# ML estimates (not simulated directly)

ML-r²SCAN gives Ni3Zn (I4/mmm) an ε2^inter(1 eV) of 47.

ML-r²SCAN shifted to the HSE06 gap gives LaGe2BiSeS4 (P-1) a limiting efficiency of a 0.5-micrometre-thick solar cell based on the direct absorption spectrum of 23 %.